Pa3ClO8 [C2/m], (001) surface
functional: ML-r²SCAN+rVV10
ionization potential (IP): 7.3 eV

ZnIn2Se4 [P-42m], (001) surface
functional: ML-GGA-PBEsol
ionization potential (IP): 5.7 eV

Cs<sub>4</sub>TlInSb<sub>4</sub> [Pnma], (100) slab
functional: ML-r²SCAN+rVV10
ionization potential (IP): 2.7 eV

Sc4Fe6S6O9 [P2], (021) surface
functional: ML-r²SCAN
ionization potential (IP): 5.5 eV

Rb<sub>7</sub>Fe<sub>2</sub>O<sub>8</sub> [P2<sub>1</sub>/c], (001) slab
functional: ML-r²SCAN+U
ionization potential (IP): 2.7 eV

YAsS<sub>3</sub> [P-31m], (0001) slab
functional: ML-r²SCAN+rVV10
ionization potential (IP): 6.5 eV

C5H3AgN6 [P21/c], (100) surface
functional: ML-r²SCAN
ionization potential (IP): 5.6 eV

BeGa<sub>2</sub>SnAs<sub>4</sub> [I-42m], (102) slab
functional: ML-r²SCAN+rVV10
ionization potential (IP): 5.2 eV

NaLiCaBr<sub>4</sub> [Pnma], (011) slab
functional: ML-r²SCAN
ionization potential (IP): 7.0 eV

AgLiMgSiS<sub>4</sub> [P-1], (1-10) slab
functional: ML-r²SCAN+rVV10
ionization potential (IP): 5.8 eV

NaK2BF6 [Fm-3m], (100) surface
functional: ML-r²SCAN
ionization potential (IP): 7.2 eV

BaGa<sub>6</sub>Se<sub>9</sub>S [P-1], (001) slab
functional: ML-r²SCAN+rVV10
ionization potential (IP): 5.1 eV

beryllium carbonate [P4<sub>1</sub>22], (102) slab
functional: ML-r²SCAN
ionization potential (IP): 7.5 eV

Y<sub>4</sub>N<sub>2</sub>Po<sub>3</sub> [C2/m], (101) slab
functional: ML-r²SCAN
ionization potential (IP): 4.2 eV

AgAlSe2 [I-42d], (110) surface
functional: ML-r²SCAN+rVV10
ionization potential (IP): 6.1 eV

CsY<sub>10</sub>C<sub>4</sub>I<sub>18</sub> [P-1], (2-10) slab
functional: ML-r²SCAN
ionization potential (IP): 4.2 eV